Source of all values: a machine-learned model estimating the named method's output, not calculations or measurements. Some random noise has been added.

System: Zr2Rh (relaxed from COD 1524522) on Ge(111) with interstitial Pd at the interface (remark: an idealized interface); functional: estimated r2SCAN; best-site segregation energy (interface minus semiconductor interior): -1.91 eV.
In this work, the segregation energy (energy change on moving the dopant from inside the semiconductor to its most stable interface site) for a substitutional Bi atom sitting between the amorphous TiO2 film and the Si(001) surface (remark: an idealized interface; a learned potential made the glass) at the estimated r2SCAN level is about -0.70 eV.
This section concerns an extra Ti atom between lattice sites at the boundary between SiGe(001) and a film of amorphous Ti0.8Si0.2O2 (remark: an idealized interface; a learned potential made the glass), whose interfacial segregation energy in estimated r2SCAN is -3.8 eV.
Based on estimated r2SCAN, the segregation energy per dopant atom for an interstitial Sc atom at the interface of Si(111) with an overlayer of Cu (remark: an idealized interface) is estimated at -0.7 eV.
Estimated r2SCAN | F at an interstitial site located at the Ge(110)/HfGe boundary (remark: an idealized interface) | interface segregation energy | -1.5 eV
Density functional theory with estimated r2SCAN puts the segregation energy (energy change on moving the dopant from inside the semiconductor to its most stable interface site) for the H interstitial placed at the Cu-on-SiGe(110) interface (remark: an idealized interface) at -1.2 eV.
Modelling an extra Nb atom between lattice sites at the buried interface of amorphous Al2Mg2O5-covered Si(001) (remark: an idealized interface; a learned potential made the glass) with estimated r2SCAN, one finds that the segregation energy (final minus initial energy as the dopant leaves the semiconductor interior for the best interface site) is about -0.56 eV.
